{"compound": "Rb9BaH4Br4F3", "space_group": "P3", "method": "ML-r2SCAN+rVV10", "electron band mass [m₀]": 0.73}
{"compound": "TlCr3Se5", "space_group": "C2/m, no. 12", "method": "ML-r2SCAN", "electron band mass [m₀]": 1.43}
{"compound": "Li3ScV2O8", "space_group": "P1, no. 1", "method": "ML-r2SCAN", "electron band mass [m₀]": 4.7}
{"compound": "Tl4Au6Se5", "space_group": "P-62c, no. 190", "method": "ML-r2SCAN", "electron band mass [m₀]": 0.40}
{"compound": "K4Sr4B3H24Ir", "space_group": "Cmcm, no. 63", "method": "ML-r2SCAN+rVV10", "electron band mass [m₀]": 0.94}
{"compound": "Ba4Sb4Se11", "space_group": "Pnnm, no. 58", "method": "ML-r2SCAN+rVV10", "electron band mass [m₀]": 0.54}
{"compound": "C5H6O4Zn", "space_group": "P2/c, no. 13", "method": "ML-r2SCAN+rVV10", "electron band mass [m₀]": 3.7}
{"compound": "Mg6Zn3Sb5P5", "space_group": "C2, no. 5", "method": "ML-r2SCAN+rVV10", "electron band mass [m₀]": 0.29}
{"compound": "Ca6NpPaN8", "space_group": "Pnnm", "method": "ML-r2SCAN", "electron band mass [m₀]": 19.0}
{"compound": "Cd2Zn2PSe2Br", "space_group": "Pc, no. 7", "method": "ML-r2SCAN+rVV10", "electron band mass [m₀]": 0.162}
{"compound": "Cd14InFeS12Cl10", "space_group": "P1, no. 1", "method": "ML-r2SCAN+rVV10", "electron band mass [m₀]": 8.9}
{"compound": "SnSe (tin selenide)", "space_group": "P21/m, no. 11", "method": "ML-r2SCAN+rVV10", "electron band mass [m₀]": 0.199}
{"compound": "S2BeZnO6", "space_group": "R3, no. 146", "method": "ML-r2SCAN+U", "electron band mass [m₀]": 1.56}
{"compound": "Mg2SiPtF12", "space_group": "Fmmm", "method": "ML-r2SCAN", "electron band mass [m₀]": 4.8}
{"compound": "Th(BH4)4", "space_group": "Cmcm, no. 63", "method": "ML-r2SCAN+rVV10", "electron band mass [m₀]": 2.16}
{"compound": "Na2NpO4", "space_group": "Pbam, no. 55", "method": "ML-r2SCAN", "electron band mass [m₀]": 4.6}